Surrogate-model predictions for materials that may not exist (not simulated directly)

ML-HSE predicts that Ti2AlZn2Ga3O12 (P-3m1) has an ε_inf of 4.07. ML-PBEsol+U, on the structure from r2SCAN predicts that MnAsPO7 (P321) has an ε_inf of 4.79. ML-r2SCANh gives Al6Sc3Lu2Li3Ge6O30 (P-1) an ε_inf of 3.25. ML-r²SCAN gives NpBiAgS4 (Imma) an ε_inf of 8.4. ML-HSE predicts that NaBiC2O6 (C2/c) has an ε_inf of 3.07. ML-r²SCAN gives Os4GeSi5 (P21212) an ε_inf of 18.6. ML-HSE predicts that B6WO12 (R-3) has an ε_inf of 2.88. ML-HSE gives Ba4Hf3S10 (P-1) an ε_inf of 6.41. ML-r²SCAN predicts that Ga2GeO5 (Pnma) has an ε_inf of 3.57. ML-r²SCAN gives Ag2ZnHfTeSe3 (P-1) an ε_inf of 7.85. ML-HSEsol gives Nb4AuKP2S20 (P1) an ε_inf of 5.53. ML-r²SCAN predicts that Ca2SnO4 (P42/mbc) has a clamped-ion permittivity ε_∞ computed with the r2SCAN functional of 3.46. ML-r²SCAN gives ZnSiSb2O8 (P42/mnm) an ε_inf of 3.98. ML-r²SCAN gives SnCu6Hf2O12 (R32) an ε_inf of 5.53. ML-HSE predicts that La2GeO4Te (Pbcm) has an ε_inf of 5.34. ML-r²SCAN predicts that cubic antiperovskite K3OI has an ε_inf of 2.99.